Properties predicted by machine learning for materials that may not exist (not calculations):

compound; symmetry; case; theory; remark; result
BaRh2GaGe; Pnma; -; ML-r2SCAN; -; formation enthalpy -0.7 eV per atom
Mo(110) deposited on YOF(0001); -; -; ML-r2SCAN+rVV10; this method failed a lab check; work of separation (WoS) 0.6 J m-2
Ca3Lu2Si3O12; Ia-3d; -; ML-r2SCAN; -; formation enthalpy -3.5 eV per atom
TaVSb4; Cm; (010) surface; ML-r2SCAN; -; surface formation energy 1.1 J m-2
Cu2MgSeTe2; Cc; -; ML-r2SCAN; -; formation enthalpy -0.4 eV per atom
TmHO; P21/c; -; ML-r2SCAN; -; directionally averaged lattice thermal conductivity κl at 300 K for a monoisotopic composition (Peierls–Boltzmann equation, r2SCAN) 23 W/m-K
Fe3Bi; Pmmn; (Fe_Bi + Bi_Fe) defect complex, charge: 0; ML-r2SCAN; -; formation energy of a close antisite pair 2.0 eV
TiSe2–monolayer HfSe2 interface; -; -; ML-r2SCAN+rVV10 with HSE06 band edges; this method failed a lab check; Schottky barrier to the conduction band 0.7 eV
Cu8Sn3Ge4Pb9S24; Pc; -; ML-r2SCAN; -; ε∞ 10
RaSr4Se5; C2/m; -; ML-r2SCAN+rVV10; -; formation enthalpy -2.3 eV per atom
Na3B2; P4/mbm; neutral B vacancy (VB), boron chemical potential at its upper limit; ML-r2SCAN; -; energy of formation 1.1 eV
Fm-3m SrTe(100) on P42/mnm GeO2(110); -; -; ML-r2SCAN+rVV10 with HSE06 band edges; -; Ev(SrTe) - Ev(GeO2) 3.3 eV
NbAl5(0001) slab; P6_322; -; ML-r2SCAN+rVV10; -; work function φ 4.2 eV
Co(0001) deposited on Nb-ended Nb2AlC(0001); -; -; ML-r2SCAN+rVV10; this method failed a lab check; work of separation (WoS) 5.1 J m-2
Dy6Ni2Ga; Immm; (017) surface; ML-r2SCAN; -; surface formation energy 1.2 J m-2
Pb34Te66 glass (at.%); -; -; an ML model of a learned potential; -; dens. 5.8 g/cc
Si86N14 glass (2.269 g/cc); -; -; ML-r2SCAN+rVV10; a learned potential made the glass; Young modulus 119 GPa
CoSi2(110)–monolayer α-In2Se3 (tetrahedral In down) interface; -; -; ML-r2SCAN+rVV10 with HSE06 band edges; this method failed a lab check; Schottky barrier to the conduction band 0.4 eV
Cs3Cr2Cl7; I4/mmm; -; ML-r2SCAN+U+rVV10; -; shear modulus G 12 GPa
MoSi on an amorphous Al2O3 substrate; -; -; ML-r2SCAN; "a learned potential made the glass; this method failed a lab check"; gate electrode EWF 4.2 eV
CaLa2Pd2Rh2N; Pnma; -; ML-r2SCAN; -; shear modulus G 32 GPa
CdCl2·2H2O; C2/m; -; ML-r2SCAN+rVV10; -; conduction-band effective mass 0.4 m₀
amorphous Ga9As27Si15Te38Se11; -; -; an ML model of a learned potential; -; dens. 4.6 g/cc
Rh2GeF6; Fm-3m; -; ML-r2SCAN; -; formation enthalpy -1.6 eV per atom
Sr3Li3Y3Sn2S13; P2; N on the S site (NS); ML-HSE06; further charges may be stable; trap level Et − Ev (0/-) 0.9 eV
Ag2HgGeSeS3; Amm2; -; ML-r2SCAN; -; high-frequency dielectric constant ε∞ (r2SCAN) 8
InAs0.125P0.875/In0.5Al0.5As0.5P0.5 on InP(001); -; -; ML-HSE06 + SOC; this method failed a lab check; Ev(InAs0.125P0.875) - Ev(In0.5Al0.5As0.5P0.5) 0.0 eV
(TiO2)0.553(SiO2)0.383(Ta2O5)0.064 glass; -; -; ML-r2SCAN with HSE06's shift; "a learned potential made the glass; this method failed a lab check"; predicted Tauc gap energy ET 4.4 eV
LiTlCe2S4; Cmcm; Tl vacancy (VTl); ML-r2SCAN+rVV10 with HSE06 band edges; further charges may be stable; trap level Et − Ev (0/-) 0.6 eV
Hg3Te2Br2; I213; -; ML-r2SCAN and r2SCAN+rVV10; -; static εr 19
(Ta2O5)0.59(La2O3)0.12(ZrO2)0.205(SiO2)0.085 glass; -; -; ML-r2SCAN+rVV10; a learned potential made the glass; dens. 7.1 g/cc
Bi2Al4O9(001)/HfS3(001) interface; -; -; ML-r2SCAN+rVV10; this method failed a lab check; work of interfacial separation 0.2 J m-2